## a-SiCN1.226 (mass density 2.755 g cm⁻³)
ML-r²SCAN+rVV10 results
remark: a learned potential made the glass
formation energy: -0.40 eV atom⁻¹

## a-N-H-Si-O (17 at.% H, 4 at.% Si and 4 at.% O, balance N, mass density 2.857 g cm⁻³)
ML-r²SCAN+rVV10 results
remark: a learned potential made the glass
formation energy: 0.04 eV atom⁻¹

## amorphous Mo62H38 at 2.467 g/cm³
ML-r²SCAN+rVV10 results
remark: a learned potential made the glass
formation energy: 0.28 eV atom⁻¹

## Mg-La-C-Ti amorphous alloy (27 at.% La, 21 at.% C and 17 at.% Ti, balance Mg)
ML-r²SCAN results
remark: a learned potential made the glass
formation energy: -0.10 eV atom⁻¹

## amorphous Zr57Te38Se5
ML-r²SCAN+rVV10 results
remark: a learned potential made the glass
formation energy: -0.72 eV atom⁻¹

## amorphous Si72Ge21Sc7 oxide
ML-r²SCAN+rVV10 results
remark: a learned potential made the glass
formation energy: -2.74 eV atom⁻¹

## amorphous calcium lanthanum oxide (La/(Ca+La) = 0.42)
ML-r²SCAN+rVV10 results
remark: a learned potential made the glass
formation energy: -3.26 eV atom⁻¹

## amorphous tantalum lanthanum oxide (Ta0.9La0.1O2.4)
ML-r²SCAN+rVV10 results
remark: a learned potential made the glass
formation energy: -3.11 eV atom⁻¹